Machine-learning estimates, not calculations

According to ML-r2SCAN+rVV10, R-3m Ba2NF(10-14) on F-43m BeTe(100) has an ideal work of separation of 1.7 J/m^2.
At the ML-r2SCAN+rVV10 level, Im-3m Fe(110) on Fd-3m ZnCr2O4(100) (remark: this method failed a lab check: work of separation) shows an ideal work of separation of 2.5 J/m^2.
According to ML-r2SCAN+rVV10, orthorhombic Si2N2O(010) covered by cubic GaN(110) has an ideal work of separation of 1.7 J/m^2.
At the ML-r2SCAN+rVV10 level, cubic ZnSe(100) covered by hexagonal MoN(10-10) (remark: this method failed a lab check: work of separation) shows an ideal work of separation of 1.4 J/m^2.
At the ML-r2SCAN+rVV10 level, cubic V3Si(100) covered by hexagonal Ti(10-10) shows an ideal work of separation of 4.9 J/m^2.
At the ML-r2SCAN+rVV10 level, CrVO4-type InVO4(010) covered by zircon-type ZrSiO4(100) shows an ideal work of separation of 2.1 J/m^2.
According to ML-r2SCAN+rVV10, cubic ThN(100) covered by orthorhombic V6Si5(010) has an ideal work of separation of 2.4 J/m^2.
At the ML-r2SCAN+rVV10 level, Pnma Ru4Si3(001) on P4/nmm LaSF(101) (remark: this method failed a lab check: work of separation) shows an ideal work of separation of 1.4 J/m^2.
According to ML-r2SCAN+rVV10, orthorhombic Pd3S(001) covered by trigonal Ni2In3(01-11) has an ideal work of separation of 2.6 J/m^2.
According to ML-r2SCAN+rVV10, tetragonal Cu2S(100) covered by hexagonal PtSn(10-10) (remark: this method failed a lab check: work of separation) has an ideal work of separation of 1.1 J/m^2.
According to ML-r2SCAN+rVV10, β-DyH2(111) covered by cubic PtSn2(110) has an ideal work of separation of 1.6 J/m^2.
According to ML-r2SCAN+rVV10, Pt(111) on a Sc-terminated aluminium diboride-type ScB2(0001) substrate (remark: this method has passed no lab check, and failed one on pairs that react) has an ideal work of separation of 5.5 J/m^2.
At the ML-r2SCAN+rVV10 level, Al3Sc(111) on an aluminium diboride-type MgB2(10−11) substrate (remark: this method has passed no lab check, and failed one on pairs that react) shows an ideal work of separation of 2.5 J/m^2.
According to ML-r2SCAN+rVV10, orthorhombic LaYO3(110) covered by cubic NiMnSb(110) (remark: this method failed a lab check: work of separation) has an ideal work of separation of 1.2 J/m^2.
At the ML-r2SCAN+rVV10 level, tetragonal MoSi2(101) covered by hexagonal HfB2(0001) shows an ideal work of separation of 4.5 J/m^2.
According to ML-r2SCAN+rVV10, cubic Ir(110) covered by cubic Nb3Sn(111) has an ideal work of separation of 6.2 J/m^2.
According to ML-r2SCAN+rVV10, hexagonal Nb5N6(0001) covered by hexagonal NiSb(0001) has an ideal work of separation of 2.4 J/m^2.
At the ML-r2SCAN+rVV10 level, cubic TmAu(100) covered by AlB2-type YbSi2(11-20) shows an ideal work of separation of 2.5 J/m^2.
According to ML-r2SCAN+rVV10, orthorhombic As2SO6(001) covered by CuAu-type NbIr(101) (remark: this method failed a lab check: work of separation) has an ideal work of separation of 1.7 J/m^2.
At the ML-r2SCAN+rVV10 level, tetragonal Ta5Si3(110) covered by hexagonal WC(11-20) shows an ideal work of separation of 4.8 J/m^2.
At the ML-r2SCAN+rVV10 level, P63/mmc Ru(10-10) on Pm-3m PrHg(110) shows an ideal work of separation of 3.5 J/m^2.
At the ML-r2SCAN+rVV10 level, Pm-3m LaPb3(111) on P4/nmm InBi(001) shows an ideal work of separation of 0.7 J/m^2.
At the ML-r2SCAN+rVV10 level, body-centered cubic Li(111) covered by W5Si3-type V5Si3(110) shows an ideal work of separation of 2.4 J/m^2.
According to ML-r2SCAN+rVV10, Pm-3m HfRu(110) on Fm-3m ErAs(100) has an ideal work of separation of 2.3 J/m^2.